Surrogate-model predictions for possibly hypothetical materials (not simulated directly)

[ML-r²SCAN] Zn2Be2TeSe3 (Pc): shear modulus = 39 GPa
[ML-r²SCAN+rVV10] Ge₃MoP₇Pd₁₇ (C2/m, no. 12): shear modulus = 43 GPa
[ML-r²SCAN] MgZr4TiSnRh2 (P-1): shear modulus = 46 GPa
[ML-r²SCAN] Nb₇C₆ (R3m, no. 160): shear modulus = 172 GPa
[ML-r²SCAN] HfZr₃O₂C₂ (P422, no. 89): shear modulus = 137 GPa
[ML-r²SCAN] MgAl₃Ir₂ (P3̄m1, no. 164): shear modulus = 69 GPa
[ML-r²SCAN] Ac₂MgHfS₆ (P2₁/c, no. 14): shear modulus = 37 GPa
[ML-r²SCAN] La₂NiPd₄As₃ (P31c, no. 159): shear modulus = 35 GPa
[ML-r²SCAN] SeAg₅ (P4/nmm, no. 129): shear modulus = 21 GPa
[ML-r²SCAN] Ca₂Si₂AsP₃ (C2, no. 5): shear modulus = 23 GPa
[ML-r²SCAN] Zn₂InCoPd₂Au₄ (P3̄m1, no. 164): shear modulus = 26 GPa
[ML-r²SCAN+rVV10] Eu₁₂Ge₅S₂₈ (P1, no. 1): shear modulus = 24 GPa